Machine-learning estimates, not calculations

When the Ti_Al substitutional defect and the F interstitial side by side in alpha-Al2O3 is calculated with ML-estimated HSE06, the binding energy for Ti_Al(-1) + F_i(-1) → Ti_Al–F_i(-2) is 0.06 eV. When the nearest-neighbour configuration of Ba on the Hf sublattice and the O_i defect in monoclinic HfO2 (P21/c) is calculated with estimated HSE06, the binding energy of the neutral pair is 1.6 eV. We ran ML-HSE06 on a nearest-neighbor pair of a Cu_i interstitial and an Al atom occupying a Si site in SiGe, ordered as zinc blende (the real alloy is random) and found that its binding energy associated with Al_Si(-1) + Cu_i(+1) → Al_Si–Cu_i(0) is 0.51 eV. We ran surrogate HSE06 on a complex of the H interstitial and interstitial Be at nearest-neighbour separation in 4H-SiC and found that its binding energy (positive if they attract) (Be_i(0) + H_i(-1) → Be_i–H_i(-1)) is 0.57 eV. We ran surrogate HSE06 on Mo substituting for Ga next to a Cr interstitial in beta-Ga2O3 (C2/m) and found that its pair binding energy at total charge 0 is 0.54 eV. When the Sn-on-C substitution directly beside an extra Cu atom between lattice sites in C (Fd-3m) is calculated with ML-predicted HSE06, the pair binding energy at total charge -1 is 0.58 eV. We ran surrogate HSE06 on the Al_Sr-Sb_Sr complex in antiferrodistortive SrTiO3 and found that its binding energy (positive if they attract) (Fermi level at the host's own trapped hole's level) is 0.24 eV. When a complex of interstitial beryllium and interstitial hydrogen in diamond cubic Si is calculated with estimated HSE06, the binding energy of the pair in charge state +1 is 1.75 eV. When the F_As-H_i pair in cubic GaAs is calculated with ML-predicted HSE06, the binding energy (positive if they attract) (F_As(0) + H_i(+1) → F_As–H_i(+1)) is 1.96 eV. We ran ML-predicted HSE06 on the 1NN complex of the La-on-Zr substitution with a single Si atom replacing O in monoclinic ZrO2 and found that its binding energy associated with La_Zr(-1) + Si_O(0) → La_Zr–Si_O(-1) is 0.58 eV. We ran ML-estimated HSE06 on gallium in place of one boron atom paired with a F_i interstitial in hexagonal BN and found that its reaction energy gain for Ga_B(0) + F_i(+1) → Ga_B–F_i(+1) is 0.61 eV. When P substituting for Zn with P at a site normally held by In as its nearest neighbour in crystalline InGaZnO4, with Ga and Zn ordered in rows is calculated with ML-HSE06, the binding energy (attraction positive) for P_In(+2) + P_Zn(+1) → P_In–P_Zn(+3) is 0.17 eV. We ran ML-predicted HSE06 on the nearest-neighbour configuration of the O monovacancy and Nb occupying one Zn site in wurtzite ZnO (P63mc) and found that its binding energy of the pair in charge state +2 is 0.08 eV. We ran estimated HSE06 on a complex of the F interstitial and the Nb_Si substitutional defect at nearest-neighbour separation in alpha-quartz SiO2 (P3221) and found that its binding energy (Fermi level at the conduction band's bottom) is -0.03 eV. When Ta at a W site beside a Li_W substitution in bulk 2H-WSe2 is calculated with ML-estimated HSE06, the stabilization energy of the pair in Li_W(-1) + Ta_W(-1) → Li_W–Ta_W(-2) is -0.06 eV. When a Zn atom occupying an In site beside a B atom occupying an In site in bixbyite In2O3 (Ia-3) is calculated with surrogate HSE06, the binding energy (positive if they attract) (between neutral defects) is 0.54 eV.